crystal  symmetry  theory  shear modulus [GPa]
PdMg$_{3}$O$_{6}$  R$\bar{3}$  ML-DFT-r2SCAN  60
VTaTe$_{4}$  P6$_{3}$/mmc  ML-r²SCAN+rVV10  20.9
SiAl$_{2}$  Fd$\bar{3}$m  ML-DFT-PBEsol  27.5
Au$_{2}$CaSrNa  P4$_{2}$/mnm  ML-DFT-r2SCAN  14.3
BiLi  Cmcm  ML-DFT-r2SCAN  11.2
Mg$_{4}$YSc$_{3}$  P4/mmm  ML-DFT-r2SCAN  29.1
MoV$_{3}$Te$_{8}$  R3m  ML-r²SCAN+rVV10  21.0
V$_{3}$Rb$_{2}$O$_{8}$  R$\bar{3}$m  ML-DFT-r2SCAN  20.3
MgBa$_{3}$O$_{4}$  R$\bar{3}$c  ML-r²SCAN+rVV10  35.8
CaY3CuAu3Si4  Cmcm  ML-DFT-r2SCAN  54
HgTi$_{2}$N  P6$_{3}$/mmc  ML-DFT-r2SCAN  94
Ta$_{3}$OI$_{7}$  P6$_{3}$mc  ML-r²SCAN+rVV10  18.3
Au$_{3}$Na$_{2}$Si$_{5}$  Cmc2$_{1}$  ML-DFT-r2SCAN  35.2
Sc7InP2C2S4  P2/m  ML-DFT-r2SCAN  57
YScIrAg  I-4m2  ML-DFT-r2SCAN  33.6
Bi$_{3}$TlSr$_{3}$  Pnma  ML-r²SCAN+rVV10  17.9
In$_{4}$Al$_{2}$Sc  P4/mmm  ML-DFT-r2SCAN  26.7
MnCu5Au6  P2/m  ML-DFT-r2SCAN  33.7
Li5Si2B12  C2  ML-DFT-r2SCAN  71
CaTi2Fe5Sb13  R3m  ML-DFT-r2SCAN  48.8
MnZr$_{2}$  P3m1  ML-DFT-r2SCAN  38.8
Mn3FeNi3AuO8  P-1  ML-r²SCAN+U  56
CoBiBa$_{2}$O$_{5}$  C2/c  ML-r²SCAN+U  29.9
TiHfP$_{3}$  P4mm  ML-DFT-r2SCAN  80